Approximate values: calculated results with some random noise added.

For an interfacial Bi_Ge or Bi_Si defect in the Si0.5Ge0.5/Si(111) heterostructure (1.95×10¹⁴ atoms/cm²) (remark: the alloy is an ordered stand-in), the approximate DFT-r2SCAN segregation energy (from the interior of Si0.5Ge0.5) is 0.02 eV.
The table lists the approximate DFT-r2SCAN binding energy (positive if they attract) (N_i(+1) + N_i(+1) → N_i–N_i(+2)) for the (N_i–N_i) defect complex in wurtzite AlN as about 1.2 eV.
At the approximate r²SCAN+rVV10 with HSE06 band edges level, the hole barrier for an orthorhombic Y4C5(110) contact on tetragonal CaO2(001) (remark: this method failed a lab check: a barrier's change between two metals on one substrate) is 1.80 eV.
With exchange and correlation described by approximate DFT-HSE06, the binding energy (positive if they attract) (Li_Ga(+1) + H_i(+1) → Li_Ga–H_i(+2)) for the (H_i–Li_Ga) defect complex in β-Ga2O3 (C2/m, No. 12) (remark: the host may rearrange around Li_Ga–H_i(+2)) is about 0.76 eV.
With approximate r²SCAN+rVV10 with HSE06 band edges, the electron barrier from the lower sheet into the upper for BN/MoSi2N4 bilayer is about 1.9 eV.
Density functional theory with approximate PBE0 puts the binding energy (positive if they attract) (C_O(+3) + Fe_Ga(0) → C_O–Fe_Ga(+3)) for the (Fe_Ga–C_O) defect complex in β-Ga2O3 at about 0.56 eV.
Modelling the (Si_In–Si_In) defect complex in cubic In2O3 with approximate DFT-HSE06, one finds that the binding energy (positive if they attract) (between neutral defects) is about 1.0 eV.
The approximate DFT-r2SCAN unrelaxed work of separation for Zr3Sr deposited on HfO2 (remark: a learned potential made the glass) is 2.58 J/m².
For Sn in place of Ge or Si at the interface of Si0.5Ge0.5 on Si(111) (1.95×10¹⁴ per cm²) (remark: the alloy is an ordered stand-in), the approximate DFT-HSE06 partition energy (inside Si0.5Ge0.5 less inside Si) is about 0.02 eV.
Approximate PBE0 | the (Ge_Zr–Ge_Zr) defect complex in m-ZrO2 | binding energy (positive if they attract) (Ge_Zr(0) + Ge_Zr(0) → Ge_Zr–Ge_Zr(0)) | 0.45 eV
If approximate r²SCAN+rVV10 with HSE06 band edges is used for SnS/BiI3 bilayer, the resulting electron barrier from the lower sheet into the upper is about 1.96 eV.
The entry for the interface of GaSb with In0.75Ga0.25As0.375Sb0.625, coherently strained to (110)-oriented GaSb records the approximate HSE06 + SOC electron barrier from the first layer into the second as about -0.42 eV.
